Machine-learning estimates, not calculations

Task: estimate the ML-estimated r2SCAN+rVV10 result for a Cr₂AlC (101̄0)/ilmenite-type CaSnO₃ (011̄2) junction (remark: this method failed a lab check: work of separation).
Answer: ideal work of separation (W_sep) 1.33 J/m²